Properties predicted by machine learning for real and hypothetical materials (not first-principles results):

With ML-r2SCAN, we obtain for the (011̄) face of BiCuMo₂O₈ (P1) (from the bulk band edges) an ionization energy of 5.76 eV.

Calculations on the (100) face of Al₂Ge₃N₄ (Pca2₁) (from the bulk band edges) with ML-HSE06 yield an ionization energy of 5.34 eV.

With ML-r2SCAN, we obtain for the (121̄) face of C₅H₁₁O₆P (P1̄) (from the bulk band edges) an ionization energy of 6.93 eV.

Calculations on the (001) face of Ba₂WO₅ (C2/c) (from the bulk band edges) with ML-HSE06 yield an ionization energy of 4.55 eV.

Calculations on the (01-11) surface of Rb2HfF6 (P-3m1) (from the bulk band edges) with ML-HSE06 yield an ionization energy of 10.34 eV.

With ML-HSE06, we obtain for the (100) face of HfN₂O₇ (Pa3̄) (from the bulk band edges) an ionization energy of 10.36 eV.

With ML-HSE06, we obtain for the (100) face of AlSbO₄ (P4̄2₁m) (from the bulk band edges) an ionization energy of 9.49 eV.

With ML-HSE06, we obtain for the (001) face of In₅Ga₅Sb₆As₄ (P4̄m2) (from the bulk band edges) an ionization energy of 4.55 eV.

With ML-r2SCAN+rVV10, we obtain for the (100) face of SnSeS (Pnma) (from the bulk band edges) an ionization energy of 6.33 eV.

With ML-HSE06, we obtain for the (001) face of C₂H₅NaN₃O₃PS₂ (P1̄) (from the bulk band edges) an ionization energy of 6.76 eV.

Calculations on the (221̄) face of Mg₅Al₆O₁₄ (P2/m) (from the bulk band edges) with ML-r2SCAN yield an ionization energy of 6.20 eV.

Calculations on the (112̄0) face of InP (P6₃mc) (from the bulk band edges) with ML-r2SCAN yield an ionization energy of 5.34 eV.